Estimates for ideal, clean interfaces

When fcc Cu (110) on cubic NaBr (100) is calculated with ML-estimated r²SCAN+rVV10 (remark: this method failed a lab check: work of separation), the W$_{sep}$ is 0.46 J m-2.